Estimates from a network trained on simulations for known or invented materials (not simulated directly)

crystal & symmetry & case & theory & remark & result \\
\hline
amorphous SiO$_2$/HfO$_2$ stack with an oxide layer whose cations are 50% lithium and 50% yttrium & - & - & ML-r2SCAN & a learned potential made the glass; this method failed a lab check; the HfO2 is largely crystalline & ΔV$_T$ -0.668 V \\
R-3m YOF(0001) on P-3m1 SrMg2Bi2(0001) & - & - & ML-r2SCAN+rVV10 with HSE06 band edges & - & valence-band offset (YOF minus SrMg$_2$Bi$_2$) -5.23 eV \\
Ba3Zn & Cmcm & (041) surface & ML-r2SCAN & - & electron work function 2.35 eV \\
orthorhombic GaTeCl & Pnnm, #58 & gallium-site rhodium & ML-r2SCAN+rVV10 with HSE06 band edges & further charges may be stable & E(0/-) - E$_{VBM}$ 1.72 eV \\
O-terminated diamond (100) with an Y$_5$Si$_3$ overlayer & - & - & ML-r2SCAN & - & specific interfacial energy -5.36 J/m2 \\
ScLuO3 & Pnma & Sc migration by the vacancy mechanism, charge: 3, path: the easiest & ML-HSE06 on a learned potential's paths & - & migration barrier 2.79 eV \\
cubic PdAuAl$_2$ & Fm-3m, #225 & - & ML-PBEsol with spin–orbit coupling & - & electrical resistivity at 300 K 9.2 μΩ-cm \\
CuIn2GaO5 & P-6m2 & - & ML-r2SCAN & - & hole eff. mass 4.0 m_e \\
WMo2N3 & Amm2 & - & ML-r2SCAN & - & bulk elastic modulus 359 GPa \\
tetragonal Zr$_3$Ga$_4$ & I4/mmm, #139 & - & ML-r2SCAN & - & shear modulus G 64 GPa \\
junction between Al$_x$Ga$_{1-x}$As (x = 0.6875) and In$_{0.5}$Al$_{0.125}$Ga$_{0.375}$As$_{0.6875}$P$_{0.3125}$ on a (001) GaAs substrate & - & - & ML-HSE06 with spin–orbit coupling & this method failed a lab check & valence-band offset (Al$_{0.6875}$Ga$_{0.3125}$As minus In$_{0.5}$Al$_{0.125}$Ga$_{0.375}$As$_{0.6875}$P$_{0.3125}$) -0.31 eV \\
rhombohedral Pr$_2$Co$_3$Al & R-3m, #166 & - & ML-r2SCAN & - & shear modulus G 31.8 GPa \\